Values estimated by a neural network for known or invented materials (not calculations):

When amorphous Si74Li23B3 oxide is calculated with ML-r2SCAN with HSE06's shift (remark: a learned potential made the glass; this method failed a lab check), the predicted optical gap E_opt from Tauc extrapolation is 7.1 eV. We ran ML-r2SCAN with HSE06's shift on melt-quenched amorphous 78Al₂O₃-22Ta₂O₅ (mol%) (remark: a learned potential made the glass; this method failed a lab check) and found that its predicted optical gap E_opt from Tauc extrapolation is 5.1 eV. When melt-quenched amorphous 41.5Ta₂O₅-25.2TiO₂-26.7TeO₂-6.7Nb₂O₅ (mol%) is calculated with ML-r2SCAN with HSE06's shift (remark: a learned potential made the glass; this method failed a lab check), the predicted optical gap E_opt from Tauc extrapolation is 4.1 eV. We ran ML-r2SCAN with HSE06's shift on melt-quenched amorphous Ge₂₃Sn₁₄Te₄₂Se₂₁ (remark: a learned potential made the glass; this method failed a lab check) and found that its predicted optical gap E_opt from Tauc extrapolation is 0.5 eV. When melt-quenched amorphous 45.7B₂O₃-45SiO₂-9.3P₂O₅ (mol%) is calculated with ML-r2SCAN with HSE06's shift (remark: a learned potential made the glass; this method failed a lab check), the predicted optical gap E_opt from Tauc extrapolation is 7.9 eV. We ran ML-r2SCAN with HSE06's shift on melt-quenched amorphous 90Al₂O₃-10Nb₂O₅ (mol%) (remark: a learned potential made the glass; this method failed a lab check) and found that its predicted optical gap E_opt from Tauc extrapolation is 4.5 eV. When melt-quenched amorphous 79.8SnO₂-13.8HfO₂-6.4Ga₂O₃ (mol%) is calculated with ML-r2SCAN with HSE06's shift (remark: a learned potential made the glass; this method failed a lab check), the predicted optical gap E_opt from Tauc extrapolation is 2.6 eV. We ran ML-r2SCAN with HSE06's shift on melt-quenched amorphous As₃₀Sb₁₀Ge₈Te₅₂ (remark: a learned potential made the glass; this method failed a lab check) and found that its predicted optical gap E_opt from Tauc extrapolation is 0.7 eV. When melt-quenched amorphous 55HfO₂-21.5Nb₂O₅-12.8La₂O₃-10.7BaO (mol%) is calculated with ML-r2SCAN with HSE06's shift (remark: a learned potential made the glass; this method failed a lab check), the predicted optical gap E_opt from Tauc extrapolation is 4.6 eV. When melt-quenched amorphous Si₀.₈₈Al₀.₁₂O₁.₃₈₇N₀.₃₆₉ is calculated with ML-r2SCAN with HSE06's shift (remark: a learned potential made the glass; this method failed a lab check), the predicted optical gap E_opt from Tauc extrapolation is 5.9 eV. When melt-quenched amorphous 84Al₂O₃-9Nb₂O₅-7Bi₂O₃ (mol%) is calculated with ML-r2SCAN with HSE06's shift (remark: a learned potential made the glass; this method failed a lab check), the predicted optical gap E_opt from Tauc extrapolation is 4.4 eV. When amorphous Zr47Hf31La22 oxide is calculated with ML-r2SCAN with HSE06's shift (remark: a learned potential made the glass; this method failed a lab check), the predicted optical gap E_opt from Tauc extrapolation is 5.2 eV. We ran ML-r2SCAN with HSE06's shift on melt-quenched amorphous 32.5Sc₂O₃-42.4HfO₂-14.6ZrO₂-10.6SiO₂ (mol%) (remark: a learned potential made the glass; this method failed a lab check) and found that its predicted optical gap E_opt from Tauc extrapolation is 5.4 eV. We ran ML-r2SCAN with HSE06's shift on melt-quenched amorphous 50.4Ta₂O₅-49.6TiO₂ (mol%) (remark: a learned potential made the glass; this method failed a lab check) and found that its predicted optical gap E_opt from Tauc extrapolation is 4.3 eV. We ran ML-r2SCAN with HSE06's shift on amorphous Ge8Si4S88 (remark: a learned potential made the glass; this method failed a lab check) and found that its predicted optical gap E_opt from Tauc extrapolation is 2.5 eV. When melt-quenched amorphous Al₀.₈₈Hf₀.₁₂O₀.₃₃₄N₀.₈₁₇ is calculated with ML-r2SCAN with HSE06's shift (remark: a learned potential made the glass; this method failed a lab check), the predicted optical gap E_opt from Tauc extrapolation is 3.9 eV. When melt-quenched amorphous 77TeO₂-16SiO₂-7Y₂O₃ (mol%) is calculated with ML-r2SCAN with HSE06's shift (remark: a learned potential made the glass; this method failed a lab check), the predicted optical gap E_opt from Tauc extrapolation is 3.7 eV. We ran ML-r2SCAN with HSE06's shift on amorphous Ca87Si13 oxide (remark: a learned potential made the glass; this method failed a lab check) and found that its predicted optical gap E_opt from Tauc extrapolation is 4.7 eV. We ran ML-r2SCAN with HSE06's shift on melt-quenched amorphous Si₄₆Se₃₄Te₂₀ (remark: a learned potential made the glass; this method failed a lab check) and found that its predicted optical gap E_opt from Tauc extrapolation is 1.7 eV. We ran ML-r2SCAN with HSE06's shift on melt-quenched amorphous Ge₂₈S₂₉Te₄₃ (remark: a learned potential made the glass; this method failed a lab check) and found that its predicted optical gap E_opt from Tauc extrapolation is 0.8 eV. We ran ML-r2SCAN with HSE06's shift on melt-quenched amorphous 49PbO-46ZrO₂-5BaO (mol%) (remark: a learned potential made the glass; this method failed a lab check) and found that its predicted optical gap E_opt from Tauc extrapolation is 3.1 eV. When amorphous Si66Sr34 oxynitride with 39% N is calculated with ML-r2SCAN with HSE06's shift (remark: a learned potential made the glass; this method failed a lab check), the predicted optical gap E_opt from Tauc extrapolation is 4.9 eV. We ran ML-r2SCAN with HSE06's shift on amorphous Zr73Mg27 oxide (remark: a learned potential made the glass; this method failed a lab check) and found that its predicted optical gap E_opt from Tauc extrapolation is 5.2 eV. When melt-quenched amorphous Ge₁₃Se₆₆Te₂₁ is calculated with ML-r2SCAN with HSE06's shift (remark: a learned potential made the glass; this method failed a lab check), the predicted optical gap E_opt from Tauc extrapolation is 1.2 eV. When melt-quenched amorphous As₂₉Se₆₃S₈ is calculated with ML-r2SCAN with HSE06's shift (remark: a learned potential made the glass; this method failed a lab check), the predicted optical gap E_opt from Tauc extrapolation is 1.6 eV. We ran ML-r2SCAN with HSE06's shift on melt-quenched amorphous 82.1Ta₂O₅-6.6Al₂O₃-11.3HfO₂ (mol%) (remark: a learned potential made the glass; this method failed a lab check) and found that its predicted optical gap E_opt from Tauc extrapolation is 4.7 eV. We ran ML-r2SCAN with HSE06's shift on melt-quenched amorphous Si₀.₆₃B₀.₃₇O₀.₇₂₆N₀.₇₂₆ (remark: a learned potential made the glass; this method failed a lab check) and found that its predicted optical gap E_opt from Tauc extrapolation is 5.0 eV. We ran ML-r2SCAN with HSE06's shift on melt-quenched amorphous 36ZrO₂-34SiO₂-30TiO₂ (mol%) (remark: a learned potential made the glass; this method failed a lab check) and found that its predicted optical gap E_opt from Tauc extrapolation is 4.5 eV. When melt-quenched amorphous Ta₀.₇₇La₀.₁₃Ca₀.₁O₁.₈₄₃N₀.₂₅₁ is calculated with ML-r2SCAN with HSE06's shift (remark: a learned potential made the glass; this method failed a lab check), the predicted optical gap E_opt from Tauc extrapolation is 4.0 eV. When melt-quenched amorphous Y₀.₉₃La₀.₀₇O₀.₅₇₁N₀.₆₁₉ is calculated with ML-r2SCAN with HSE06's shift (remark: a learned potential made the glass; this method failed a lab check), the predicted optical gap E_opt from Tauc extrapolation is 2.8 eV. We ran ML-r2SCAN with HSE06's shift on amorphous Ta41Ge35W15Mg9 oxide (remark: a learned potential made the glass; this method failed a lab check) and found that its predicted optical gap E_opt from Tauc extrapolation is 4.5 eV. We ran ML-r2SCAN with HSE06's shift on melt-quenched amorphous BiO₁.₁₄₇N₀.₂₃₅ (remark: a learned potential made the glass; this method failed a lab check) and found that its predicted optical gap E_opt from Tauc extrapolation is 2.5 eV.